Estimates for ideal, clean interfaces

Zr2InN(0001) (P63/mmc)/BaAgSb(0001) (P63/mmc) junction / estimated r2SCAN+rVV10 (remark: this method failed a lab check: work of separation) / work per unit area to separate the interface into two free surfaces 0.77 J/m2